{"formula": "NaTaO₃/LaSc₀.₇₅In₀.₂₅O₃ heterostructure (substrate: BiScO₃(001))", "xc": "an ML model of a dielectric-dependent hybrid + spin-orbit coupling", "remark": "this method failed a lab check", "hole barrier from the first layer into the second [eV]": 0.0}
{"formula": "BiGa₀.₇₅Sc₀.₂₅O₃/BaTiO₃ heterostructure (substrate: KNb₀.₅Sb₀.₅O₃(001))", "xc": "an ML model of a dielectric-dependent hybrid + spin-orbit coupling", "remark": "this method failed a lab check", "hole barrier from the first layer into the second [eV]": 0.6}
{"formula": "BiAl₀.₂₅Sc₀.₇₅O₃/KNbO₃ heterostructure (substrate: K₀.₅Na₀.₅NbO₃(001))", "xc": "an ML model of a dielectric-dependent hybrid + spin-orbit coupling", "remark": "this method failed a lab check", "hole barrier from the first layer into the second [eV]": 0.8}
{"formula": "β-AlIn0.25Ga0.75O3/β-Al1.5In0.25Ga0.25O3 on β-Al1.25In0.25Ga0.5O3(−201)", "xc": "an ML model of a dielectric-dependent hybrid + spin-orbit coupling", "remark": "this method failed a lab check", "hole barrier from the first layer into the second [eV]": 0.1}